formula	functional	remark	result
crystalline ZrC/amorphous ZrO$_{2}$ interface	ML-r2SCAN	a learned potential made the glass; this method failed a lab check	EWF 4.4 eV
1T-TaSe$_{2}$/1L phosphorene	ML-r²SCAN+rVV10 with HSE06 band edges	this method failed a lab check	electron barrier height 1.1 eV